* CdSe(110) [F-43m]/MnF2(100) [P4_2/mnm]: ML-r2SCAN+rVV10 with HSE06 band edges valence-band offset (CdSe minus MnF2) 1.06 eV
* SrNi10P6 (No. 62), (100) facet: ML-r2SCAN meta-GGA adsorption energy of CH3 calculated with the r²SCAN functional 0.21 eV
* β-Al1.25In0.5Ga0.25O3–β-Al1.5Ga0.5O3 heterointerface (substrate: β-Al0.5Ga1.5O3(−201)): an ML model of a dielectric-dependent hybrid+SOC (remark: this method failed a lab check) valence-band offset (β-Al1.25In0.5Ga0.25O3 minus β-Al1.5Ga0.5O3) 0.56 eV
* Ti3Pd5 in contact with Si(111), with segregated Sb: ML-r2SCAN meta-GGA energy per unit interface area 0.02 J/m^2
* RuZn16Sn15Sb16As16 (No. 1): ML-r2SCAN+rVV10 compression modulus 58 GPa
* SrMg3Pt2La2 (No. 156): ML-r2SCAN meta-GGA compression modulus 46.0 GPa
* Zr6PtP2 (No. 189), (11-21) facet: an ML model of the study of adsorption in HSE06+D4 (starting from r2SCAN's structures) hydrogen adsorption energy E_ads at the HSE06-D4 level -1.56 eV
* In0.5625Ga0.4375P–Al0.5625Ga0.4375As heterointerface (substrate: GaAs(001)): ML-HSE06+SOC (remark: this method failed a lab check) conduction-band offset (Al0.5625Ga0.4375As minus In0.5625Ga0.4375P) 0.25 eV
* Ru2CrSi (No. 225): ML-r2SCAN meta-GGA shear modulus 161 GPa
* crystalline Ti3Rh electrode on amorphous Al2O3: ML-r2SCAN meta-GGA (remark: a learned potential made the glass) rigid work of separation 4.04 J/m^2
* Ti13Sb16S22 (No. 123): ML-r2SCAN+rVV10 plasma energy 3.44 eV
* SrCa16Mg8Zn7Te32 (No. 82): ML-r2SCAN and r2SCAN+rVV10 optical dielectric constant 5.73
* GaHfTe (No. 129), (112) facet: ML-RPBE E_ads of HCOO (RPBE) -2.60 eV
* GaSbTe2 (No. 62): ML-r2SCAN+rVV10 shear modulus 13.2 GPa
* 1L WSi2N4 supported on NbC(100): ML-r2SCAN+rVV10 with HSE06 band edges (remark: this method failed a lab check) Schottky barrier to the conduction band 0.48 eV
* Si0.3125Ge0.6875–MgS heterointerface (substrate: GaAs(001)): ML-HSE06+SOC (remark: this method failed a lab check) valence-band offset (Si0.3125Ge0.6875 minus MgS) 2.51 eV
* Nb4ZnC2Sb (No. 187), migration of the Sb interstitial, path: the easiest: ML-r2SCAN on a learned potential's paths barrier height for migration 0.48 eV
* YZr2Ga3 (No. 109): ML-r2SCAN+rVV10 estimated energy gap 0.00 eV
* amorphous Ti49Mg28Y23 oxide: ML-HSE06 hybrid DFT (remark: a learned potential made the glass) estimated gap with tail states 4.35 eV
* Sn(SeO3)2 (P21/c), Cl on O's site, in the growth that favours it most: ML-r2SCAN with HSE06 band edges (remark: further charges may be stable) midgap formation energy 1.84 eV
* AgAl4Sb3Te2 (No. 119), (001) facet: ML-r2SCAN meta-GGA IP 5.17 eV
* Cr (No. 229), dilute solid solution of titanium: ML-r2SCAN meta-GGA heat of solution with respect to the pure elemental solute 0.39 eV
* face-centered cubic Pt, dilute solid solution of barium: ML-r2SCAN meta-GGA heat of solution with respect to the pure elemental solute 1.43 eV
* amorphous SiO2/HfO2 with an oxide layer of 75% Ta and 25% Po: ML-r2SCAN meta-GGA (remark: a learned potential made the glass; this method failed a lab check; the HfO2 is largely crystalline) ΔVth -0.675 V